crystal & method & remark & CBM of the second layer relative to the first layer [eV] \\
\hline
Ge/Si0.40625Ge0.59375 on GaAs(001) & ML-HSE06 + SOC & this method failed a lab check & -0.18 \\
Mg0.125Zn0.875O/In0.25Ga0.75N on Cd0.1875Zn0.8125O(0001) & ML-HSE06 + SOC & this method failed a lab check & -0.47 \\
In0.1875Al0.125Ga0.6875As0.875P0.125/GaAs0.0625Sb0.9375 on In0.375Al0.625As(001) & ML-HSE06 + SOC & this method failed a lab check & 0.48 \\
In$_{0.5}$Ga$_{0.5}$As$_{0.9375}$Sb$_{0.0625}$/AlGaSb (Al content 81.25%) heterojunction on GaSb(001) & ML-HSE06 + SOC & this method failed a lab check & 1.32 \\
InGaSb (In content 31.25%)/AlAs heterojunction on AlSb(110) & ML-HSE06 + SOC & this method failed a lab check & -0.16 \\
InAlAs (In content 31.25%)/In$_{0.3125}$Al$_{0.375}$Ga$_{0.3125}$As heterojunction on GaAs$_{0.125}$Sb$_{0.875}$(001) & ML-HSE06 + SOC & this method failed a lab check & -0.36 \\
InGaAs (In content 87.5%)/Al$_{0.4375}$Ga$_{0.5625}$As$_{0.0625}$Sb$_{0.9375}$ heterojunction on GaSb(001) & ML-HSE06 + SOC & this method failed a lab check & 1.24 \\
InGaAs (In content 43.75%)/AlAsSb (Sb content 81.25%) heterojunction on GaAs$_{0.9375}$Sb$_{0.0625}$(110) & ML-HSE06 + SOC & this method failed a lab check & 0.19 \\
In0.1875Al0.8125Sb/In0.75Al0.25As0.5625Sb0.4375 on GaSb(001) & ML-HSE06 + SOC & this method failed a lab check & -0.86 \\
GaAsSb (Sb content 31.25%)/In$_{0.9375}$Ga$_{0.0625}$As$_{0.125}$P$_{0.875}$ heterojunction on In$_{0.625}$Al$_{0.375}$As(001) & ML-HSE06 + SOC & this method failed a lab check & -0.01 \\
InAs/In0.6875Ga0.3125P on InP(001) & ML-HSE06 + SOC & this method failed a lab check & 0.55 \\
InAlP (In content 81.25%)/GaAsSb (Sb content 50%) heterojunction on GaAs$_{0.4375}$Sb$_{0.5625}$(110) & ML-HSE06 + SOC & this method failed a lab check & -0.02 \\
InGaSb (In content 62.5%)/Si heterojunction on In$_{0.875}$Al$_{0.125}$As(001) & ML-HSE06 + SOC & this method failed a lab check & -0.73 \\
In$_{0.5}$Al$_{0.125}$Ga$_{0.375}$As/ZnMgSe (Zn content 6.25%) heterojunction on Zn$_{0.75}$Cd$_{0.25}$Se(001) & ML-HSE06 + SOC & this method failed a lab check & 0.71 \\
GaSb/In0.1875Al0.8125As0.375Sb0.625 on In0.3125Ga0.6875As0.625Sb0.375(001) & ML-HSE06 + SOC & this method failed a lab check & 0.13 \\
CdS/Al$_{0.4375}$Ga$_{0.5625}$As$_{0.5}$Sb$_{0.5}$ heterojunction on In$_{0.3125}$Ga$_{0.6875}$As(001) & ML-HSE06 + SOC & this method failed a lab check & 1.03 \\
GaPSb (Sb content 68.75%)/AlAsP (P content 87.5%) heterojunction on In$_{0.35}$Ga$_{0.65}$As(110) & ML-HSE06 + SOC & this method failed a lab check & -0.31 \\
In$_{0.4375}$Al$_{0.125}$Ga$_{0.4375}$As/InAsP (P content 75%) heterojunction on GaAs(001) & ML-HSE06 + SOC & this method failed a lab check & -0.06 \\
SiGe (Ge content 31.25%)/SiGe (Ge content 46.875%) heterojunction on InP(001) & ML-HSE06 + SOC & this method failed a lab check & 0.11 \\
InGaP (In content 12.5%)/GaPSb (Sb content 18.75%) heterojunction on AlAs$_{0.25}$P$_{0.75}$(001) & ML-HSE06 + SOC & this method failed a lab check & -0.02 \\
InGaAs (In content 50%)/In$_{0.8125}$Al$_{0.1875}$As$_{0.6875}$P$_{0.3125}$ heterojunction on InP(001) & ML-HSE06 + SOC & this method failed a lab check & 0.22 \\
InGaAs (In content 87.5%)/AlAsSb (Sb content 31.25%) heterojunction on GaAs(001) & ML-HSE06 + SOC & this method failed a lab check & 0.68 \\
ZnCdSe (Zn content 68.75%)/InP heterojunction on InP(001) & ML-HSE06 + SOC & this method failed a lab check & -0.08 \\
InGaSb (In content 50%)/InGaSb (In content 25%) heterojunction on In$_{0.25}$Al$_{0.75}$Sb(001) & ML-HSE06 + SOC & this method failed a lab check & -0.02 \\
SiGe (Ge content 71.875%)/Si$_{0.34375}$Ge$_{0.625}$Sn$_{0.03125}$ heterojunction on Ge(001) & ML-HSE06 + SOC & this method failed a lab check & -0.02 \\
ZnTe/CdMgSe (Cd content 31.25%) heterojunction on Zn$_{0.5625}$Cd$_{0.4375}$Se(001) & ML-HSE06 + SOC & this method failed a lab check & -0.85 \\
AlGaAs (Al content 87.5%)/In$_{0.4375}$Al$_{0.0625}$Ga$_{0.5}$As heterojunction on InP(001) & ML-HSE06 + SOC & this method failed a lab check & -0.56 \\
ZnO/In0.375Al0.625N on GaN(0001) & ML-HSE06 + SOC & this method failed a lab check & -0.01 \\
InGaAs (In content 93.75%)/Al$_{0.75}$Ga$_{0.25}$As$_{0.8125}$P$_{0.1875}$ heterojunction on In$_{0.25}$Al$_{0.75}$As(001) & ML-HSE06 + SOC & this method failed a lab check & 0.78 \\
InAlP (In content 50%)/GaAsP (P content 62.5%) heterojunction on In$_{0.25}$Al$_{0.75}$P(001) & ML-HSE06 + SOC & this method failed a lab check & 0.24 \\
Al$_{0.625}$Ga$_{0.375}$As$_{0.875}$P$_{0.125}$/GaAsSb (Sb content 12.5%) heterojunction on GaAs(001) & ML-HSE06 + SOC & this method failed a lab check & -0.27 \\
GaAsSb (Sb content 75%)/HgZnTe (Hg content 6.25%) heterojunction on ZnTe(001) & ML-HSE06 + SOC & this method failed a lab check & 0.77 \\